Surrogate-model predictions

1. hexagonal ruthenium(10$\bar{1}$0) grown on tetragonal zinc cyanamide (110): ML-r²SCAN+rVV10 (remark: this method failed a lab check: work of separation) work of separation W$_{sep}$ 1.35 J/m²
2. hexagonal ruthenium(0001) grown on B2 TbMg(110): ML-r²SCAN+rVV10 work of separation W$_{sep}$ 3.61 J/m²
3. cubic sodium bromide (100) grown on palmierite-type barium orthovanadate (0001): ML-r²SCAN+rVV10 work of separation W$_{sep}$ 0.33 J/m²
4. stannite Cu$_2$CdSnTe$_4$(101) grown on tetragonal germanium dioxide (110): ML-r²SCAN+rVV10 work of separation W$_{sep}$ 0.51 J/m²
5. C15 YPt$_2$(110) grown on monoclinic zirconium tritelluride (10$\bar{1}$): ML-r²SCAN+rVV10 work of separation W$_{sep}$ 1.7 J/m²
6. rhombohedral neodymium aluminate (10$\bar{1}$4) grown on half-Heusler TaRuSb(110): ML-r²SCAN+rVV10 work of separation W$_{sep}$ 1.74 J/m²
7. hexagonal LaZn$_5$(10$\bar{1}$0) grown on cubic zirconium nitride (100): ML-r²SCAN+rVV10 work of separation W$_{sep}$ 1.83 J/m²
8. kagome CoSn(10$\bar{1}$0) grown on cubic ZrRu(100): ML-r²SCAN+rVV10 work of separation W$_{sep}$ 3.82 J/m²
9. Pm-3m CsBr(110) on R-3m TlBiS2(10-14): ML-r²SCAN+rVV10 work of separation W$_{sep}$ 0.35 J/m²
10. interface between potassium(110) and disilicon dinitride oxide (010) (sinoite structure): ML-r²SCAN+rVV10 (remark: this method failed its lab check) work of separation W$_{sep}$ 1.21 J/m²
11. cubic scandium dodecaboride (100) grown on hexagonal titanium diboride (0001): ML-r²SCAN+rVV10 work of separation W$_{sep}$ 5.82 J/m²
12. tetragonal PdHg(101) grown on rutile ruthenium dioxide (110): ML-r²SCAN+rVV10 work of separation W$_{sep}$ 1.24 J/m²